Crystal, Symmetry, System, Theory, Remark, E(0/1-) - E_VBM [eV]
Tl4SnPdF12, Pnma, F vacancy, ML-HSE06, further charges may be stable, 2.77
Al₂BeTe₄, I-4, Al(Te), ML-r2SCAN+rVV10 with HSE06 band edges, further charges may be stable, 1.64
AgY₃Ca₃S₈, R-3m, Ag(Y), ML-r2SCAN+rVV10 with HSE06 band edges, further charges may be stable, 0.40
Ga₄AsP₃, P-43m, Pᵢ, ML-r2SCAN with HSE06 band edges, further charges may be stable, 1.10
Ac₂Pb₂O₇, P2₁, C(O), ML-r2SCAN with HSE06 band edges, further charges may be stable, 1.95
FeAg₂GeSe₄, Pmn2₁, V(Ag), ML-r2SCAN with HSE06 band edges, further charges may be stable, 0.11
Na2TlInS4, P2/m, S on Tl's site, ML-r2SCAN with HSE06 band edges, further charges may be stable, 1.20
BaMo₄O₁₆P₂, I-42m, N(O), ML-HSE06, further charges may be stable, 1.88
WCr₂O₅, C2/c, Sb(Cr), ML-DD-RSH-CAM, further charges may be stable, 2.28
RbIn2S3, R-3m, S vacancy, ML-HSE06, further charges may be stable, 2.00
FeLaS₃, P-1, La(Fe), ML-HSE06, further charges may be stable, 1.70
WHfLi₂N₄, Pmn2₁, Nb(W), ML-r2SCAN with HSE06 band edges, further charges may be stable, 0.59
AgBiO2, P63/mmc, Ag vacancy, ML-r2SCAN with HSE06 band edges, further charges may be stable, 0.09
RbAuZrTe3, P21/m, Hf on Te's site, ML-r2SCAN+rVV10 with HSE06 band edges, further charges may be stable, 0.37
La₅C₂O₁₇Se₃Cl, P-1, O(Cl), ML-r2SCAN with HSE06 band edges, further charges may be stable, 1.65
Sr2Bi2O7, Imma, Li on Sr's site, ML-DD-RSH-CAM, further charges may be stable, 1.76
AlAgGeSe₄, I-4, V(Ge), ML-HSE06, further charges may be stable, 1.46
AgCuInGaTe4, I-4, Ag vacancy, ML-DD-RSH-CAM, further charges may be stable, 0.02
ZnGeAsP, Cc, C(As), ML-HSE06, further charges may be stable, 0.02
Sr₃As₄, Fdd2, Sn(As), ML-HSE06, further charges may be stable, 0.65
germanium carbide, P3m1, Cᵢ, ML-HSE06, further charges may be stable, 2.05
Mg₅SeS₄, I4/mmm, P(S), ML-r2SCAN with HSE06 band edges, further charges may be stable, 1.03
Ca5TeS4, C2/m, Ga on Ca's site, ML-DD-RSH-CAM, further charges may be stable, 1.81
ZnCs₃H₅, I4/mcm, Mn(Zn), ML-r2SCAN with HSE06 band edges, further charges may be stable, 3.58
lead squarate, Ibam, V(O), ML-DD-RSH-CAM, further charges may be stable, 3.12
Cu2MgSiBiS3, Cm, P on Si's site, ML-r2SCAN with HSE06 band edges, further charges may be stable, 0.88
Mo₃Zn₂O₈, P6₃mc, Cr(Zn), ML-r2SCAN with HSE06 band edges, further charges may be stable, 2.66
Ga₂Sr₃O₆, I4/mmm, Br(O), ML-r2SCAN with HSE06 band edges, further charges may be stable, 2.97
Ga₄LaNaS₈, Fddd, V(Na), ML-r2SCAN with HSE06 band edges, further charges may be stable, 0.48
Sn(SeO3)2, P21/c, C on O's site, ML-r2SCAN with HSE06 band edges, further charges may be stable, 3.48
YSr₂SbO₆, P2₁/c, N(O), ML-DD-RSH-CAM, further charges may be stable, 3.79
ZnMg₂SeS₂, Cmc2₁, Li(Zn), ML-HSE06, further charges may be stable, 0.68